intermetallic LaSn2 (P4/nmm, tetragonal)
functional: ML-r2SCAN
estimated energy gap including spin-orbit interaction: 0.0 eV